Approximate values from a learned model (not first-principles results)

Task: estimate the ML-r2SCAN+rVV10 with HSE06 band edges result for a hexagonal HfB2(10-11) contact to trigonal MgCl2(0001) (remark: this method failed a lab check).
Answer: electron barrier 2.0 eV

Q: What does ML-r2SCAN+U and HSE06 give for Ti3Mn8NiTe4O24 in R3?
A: The electronic permittivity is 4.7.

Task: estimate the ML-r2SCAN with hybrid band edges result for amorphous Al0.7Zn0.3O1.35 on monolayer MoS2 (remark: a learned potential made the glass; this method failed a lab check).
Answer: electron barrier 1.8 eV

Q: What does ML-r2SCAN give for the interface between largely disordered AlMg and amorphous HfO2, interfacial oxygen 7 nm⁻² (remark: a learned potential made the glass)?
A: The unrelaxed work of separation is 3.6 J/m².

Task: estimate the ML-r2SCAN+rVV10 result for MgScCl4 in P3m1.
Answer: estimated band gap 0.2 eV

Task: estimate the ML-r2SCAN+rVV10 result for the tetragonal Rb2HgO2(001)/pyrochlore Ca2Ta2O7(110) interface (remark: this method failed a lab check).
Answer: work of separation 0.8 J/m²

Task: estimate the ML-PBEsol result for the (221) surface of CaTe3As in Pm-3m.
Answer: work function 4.6 eV

Task: estimate the ML-r2SCAN and r2SCAN+rVV10 result for monoclinic LiSeO3F in C2/m.
Answer: static dielectric constant 4.7

Task: estimate the ML-HSE06 result for monoclinic Sr12Bi6AuSe2 in P21.
Answer: estimated band gap 0.0 eV

Q: What does ML-r2SCAN give for DyNi4Au in F-43m?
A: The plasma energy in r2SCAN is 3.2 eV.

Q: What does ML-r2SCAN give for Si0.83Ti0.12Ta0.05O1.848N0.118 glass (remark: a learned potential made the glass)?
A: The estimated gap with tail states is 2.8 eV.

Q: What does ML-r2SCAN+rVV10 with HSE06 band edges give for Fd-3m ZnRh2O4(110) on F-43m GaP(100), fit 2?
A: The valence offset (film less substrate) is -0.7 eV.